amorphous SiO2/HfO2 with an oxide layer of Yb, at 10.9×10¹⁴ cations/cm² by ML-r²SCAN (remark: a learned potential made the glass; this method failed a lab check; the HfO2 is largely crystalline) -> threshold voltage shift ΔV$_{th}$ -0.25 V
a-SiO$_2$/a-HfO$_2$ (oxide layer: 50% Al + 50% Tl) by ML-r²SCAN (remark: a learned potential made the glass; this method failed a lab check; the HfO2 is largely crystalline) -> threshold voltage shift ΔV$_{th}$ -0.73 V
a-SiO$_2$/a-HfO$_2$ (oxide layer: 75% Mo + 25% Rb) by ML-r²SCAN (remark: a learned potential made the glass; this method failed a lab check; the HfO2 is largely crystalline) -> threshold voltage shift ΔV$_{th}$ -0.93 V
amorphous SiO2/HfO2 with an oxide layer of 75% Nd and 25% Y by ML-r²SCAN (remark: a learned potential made the glass; this method failed a lab check; the HfO2 is largely crystalline) -> threshold voltage shift ΔV$_{th}$ -0.54 V
a-SiO$_2$/a-HfO$_2$ (oxide layer: 50% Sn + 50% Tl) by ML-r²SCAN (remark: a learned potential made the glass; this method failed a lab check; the HfO2 is largely crystalline) -> threshold voltage shift ΔV$_{th}$ -0.65 V
amorphous SiO2/HfO2 with an oxide layer of 75% P and 25% Lu by ML-r²SCAN (remark: a learned potential made the glass; this method failed a lab check; the HfO2 is largely crystalline) -> threshold voltage shift ΔV$_{th}$ -0.38 V
a-SiO$_2$/a-HfO$_2$ (oxide layer: 50% In + 50% V) by ML-r²SCAN (remark: a learned potential made the glass; this method failed a lab check; the HfO2 is largely crystalline) -> threshold voltage shift ΔV$_{th}$ -0.14 V
a-SiO$_2$/a-HfO$_2$ (oxide layer: 75% Ac + 25% Y) by ML-r²SCAN (remark: a learned potential made the glass; this method failed a lab check; the HfO2 is largely crystalline) -> threshold voltage shift ΔV$_{th}$ -0.56 V
amorphous SiO2/HfO2 with an oxide layer of 50% Mg and 50% Pa by ML-r²SCAN (remark: a learned potential made the glass; this method failed a lab check; the HfO2 is largely crystalline) -> threshold voltage shift ΔV$_{th}$ -0.19 V
a-SiO$_2$/a-HfO$_2$ (oxide layer: 75% Ti + 25% B) by ML-r²SCAN (remark: a learned potential made the glass; this method failed a lab check; the HfO2 is largely crystalline) -> threshold voltage shift ΔV$_{th}$ -0.10 V
a-SiO$_2$/a-HfO$_2$ (oxide layer: 75% Ti + 25% Li) by ML-r²SCAN (remark: a learned potential made the glass; this method failed a lab check; the HfO2 is largely crystalline) -> threshold voltage shift ΔV$_{th}$ -0.41 V
a-SiO$_2$/a-HfO$_2$ (oxide layer: 50% C + 50% Mg) by ML-r²SCAN (remark: a learned potential made the glass; this method failed a lab check; the HfO2 is largely crystalline) -> threshold voltage shift ΔV$_{th}$ -0.43 V
a-SiO$_2$/a-HfO$_2$ (oxide layer: 75% Mg + 25% Pr) by ML-r²SCAN (remark: a learned potential made the glass; this method failed a lab check; the HfO2 is largely crystalline) -> threshold voltage shift ΔV$_{th}$ -0.44 V
a-SiO$_2$/a-HfO$_2$ (oxide layer: 75% Pa + 25% Zr) by ML-r²SCAN (remark: a learned potential made the glass; this method failed a lab check; the HfO2 is largely crystalline) -> threshold voltage shift ΔV$_{th}$ -0.16 V
a-SiO$_2$/a-HfO$_2$ (oxide layer: 50% Na + 50% Sc) by ML-r²SCAN (remark: a learned potential made the glass; this method failed a lab check; the HfO2 is largely crystalline) -> threshold voltage shift ΔV$_{th}$ -0.97 V
a-SiO$_2$/a-HfO$_2$ (oxide layer: 75% Mg + 25% P) by ML-r²SCAN (remark: a learned potential made the glass; this method failed a lab check; the HfO2 is largely crystalline) -> threshold voltage shift ΔV$_{th}$ -0.31 V